Ca0.37Si0.32Sr0.31O1.32 glass was studied in ML-r²SCAN+rVV10 (remark: a learned potential made the glass), where its E equals 66 GPa.

silicon lanthanum oxynitride glass (La/(Si+La) = 0.28, N/(N+O) = 0.2) was studied in ML-r²SCAN with HSE06's shift (remark: a learned potential made the glass; this method failed a lab check), where its estimated Eg (Tauc) equals 5.26 eV.

Within ML-HSE, Cs3Sr2Br5F2 (I4/mmm) is found to have an estimated VBM–CBM gap of 5.78 eV.

amorphous C43H34Ta23 at 1.984 g/cm³ was studied in ML-r²SCAN+rVV10 (remark: a learned potential made the glass), where its E equals 146 GPa.

Within ML-r²SCAN, CaIr4P3 (P4/mmm) is found to have an estimated VBM–CBM gap of 0.00 eV.

a Ca (001) coating on β-NaFeO2-structured LiGaO2 (010) was studied in ML-r²SCAN+rVV10 (remark: this method failed a lab check), where its interfacial cleavage energy equals 1.97 J/m2.

MgSSe (Se fraction 0.375)/In0.75Ga0.25As0.25P0.75 on a (001) ZnSe0.25Te0.75 substrate was studied in ML-HSE06 with spin–orbit coupling (remark: this method failed a lab check), where its conduction-band edge of In0.75Ga0.25As0.25P0.75 above that of MgS0.625Se0.375 equals -0.99 eV.

ZrS3 monolayer on a RhTe2 electrode was studied in ML-r²SCAN+rVV10, where its work of separation without relaxation equals 0.28 J/m2.

Within ML-HSE, Sr2InAsS5 (Cmc21) is found to have an estimated VBM–CBM gap of 2.05 eV.

a Sb (0001) coating on Mn5Si3-structured Ti5Si3 (10−10) was studied in ML-r²SCAN+rVV10 (remark: this method failed a lab check), where its interfacial cleavage energy equals 1.42 J/m2.

Within ML-r²SCAN+rVV10, Si0.78Ti0.15Zn0.07O1.93 glass (remark: a learned potential made the glass) is found to have a formation energy of -2.95 eV atom⁻¹.

Within ML-r²SCAN+rVV10, amorphous Ga60Zn22Sn18 oxide (remark: a learned potential made the glass) is found to have a formation energy of -1.87 eV atom⁻¹.

Ti3IrAl3Si2 (P-62m) was studied in ML-r²SCAN, where its K0 equals 150 GPa.

Within ML-r²SCAN, the Nb impurity in Ir at T = 600 K is found to have a ΔG_seg at grain boundaries of -0.33 eV.

Na2SbO2(PO4) (P1) was studied in ML-r²SCAN, where its effective mass of holes equals 19.2 m₀.

Within ML-r²SCAN+rVV10, Pm-3m ScF3(110) on P-3m1 CaMg2N2(0001) (remark: this method failed a lab check) is found to have a work of separation (WoS) of 1.03 J/m2.

Sc2NbAl2Fe3Pt4 (P4/mmm) was studied in ML-r²SCAN, where its enthalpy of formation equals -0.69 eV atom⁻¹.

Within ML-r²SCAN, the F impurity in Al at T = 500 K is found to have a ΔG_seg at grain boundaries of -0.77 eV.

The (001) surface of LiY7Ir16O48 (Cm) was studied in ML-r²SCAN, where its surface energy per unit area equals 0.94 J/m2.

Within ML-HSE, Yb(H2AsO2)3 (P31m) is found to have an ε∞ of 2.86.

Within ML-r²SCAN, Li7ScTe2Rh2O15 (P-1) is found to have an effective mass of holes of 6.0 m₀.

a WN contact to AlN (000-1) was studied in ML-r²SCAN with HSE06 band edges (remark: this method failed a lab check), where its Schottky barrier height for electrons equals 2.77 eV.

The dilute limit of Nb doping in Sn (I4_1/amd) was studied in ML-r²SCAN, where its impurity solution energy relative to its pure element equals 1.62 eV.

Pm-3m NbIr3(110) on P63mc BeO(10-10) was studied in ML-r²SCAN+rVV10 with HSE06 band edges (remark: this method failed a lab check), where its Schottky barrier height for electrons equals 5.03 eV.